Surrogate-model predictions for possibly hypothetical materials (not simulated directly):

When an amorphous SiO2–HfO2 dielectric stack incorporating a layer of Ce–Mo–O with cation fractions of 75% Ce and 25% Mo is calculated with ML-r2SCAN (remark: a learned potential made the glass; this method failed a lab check; the HfO2 is largely crystalline), the threshold voltage shift is -0.474 V. We ran ML-HSE06 + SOC on GaAs0.8125Sb0.1875/In0.1875Al0.8125As0.6875Sb0.3125 on InP(001) (remark: this method failed a lab check) and found that its conduction band step from GaAs0.8125Sb0.1875 to In0.1875Al0.8125As0.6875Sb0.3125 is 0.68 eV. When orthorhombic intermetallic Sr2YRh [Cmcm] is calculated with ML-r2SCAN+rVV10, the estimated band gap is 0.00 eV. We ran ML-r2SCAN on a dilute S solute in Sc [P63/mmc] and found that its E_sol relative to the pure solute element is -2.28 eV. When PbZnF4 [Pnc2] is calculated with ML-r2SCAN, the elastic shear modulus is 22.5 GPa. We ran ML-r2SCAN+rVV10 on Al0.39Ba0.34Si0.21Hf0.06O0.79N0.45 glass (remark: a learned potential made the glass) and found that its density is 4.49 g/cm^3. When amorphous Si80Al14Ti6 oxide is calculated with ML-r2SCAN+rVV10 (remark: a learned potential made the glass), the density is 2.32 g/cm^3. When tetragonal FePt(001) on tetragonal ZrO2(101) is calculated with ML-r2SCAN+rVV10 with HSE06 band edges (remark: this method failed a lab check), the n-type Schottky barrier height is 1.45 eV.